Output of a DFT surrogate for real and hypothetical materials.

Nb<sub>2</sub>Se<sub>3</sub> (10-1)/InSbS<sub>3</sub> (001) interface by ML-r2SCAN+rVV10 (remark: this method failed a lab check) => interface separation energy 0.29 J m-2
rhombohedral Gd<sub>3</sub>Ag<sub>2</sub> (11-20) [R-3c] by ML-r2SCAN => WF 3.19 eV
monoclinic BeF<sub>3</sub> [C2/c] by ML-r2SCAN+U and HSE06 => static relative permittivity 3.62
PtBi<sub>2</sub>/Si (110) interface by ML-r2SCAN with HSE06 band edges (remark: this method failed a lab check) => n-SBH 0.68 eV
Cu<sub>3</sub>Al (001)/Cu<sub>3</sub>TaTe<sub>4</sub> (100) by ML-r2SCAN+rVV10 with HSE06 band edges (remark: this method failed a lab check) => n-SBH 0.67 eV
Ag2Ni5Ga5 [C2/m] by ML-r2SCAN => ΔH<sub>f</sub> -0.22 eV per atom
tetragonal Hf<sub>5</sub>Si<sub>3</sub> (110) [I4/mcm] by ML-PBEsol => surface energy γ 2.26 J m-2
TaN (110)/1L-SnS<sub>2</sub> by ML-r2SCAN+rVV10 => unrelaxed interfacial cleavage energy 6.62 J m-2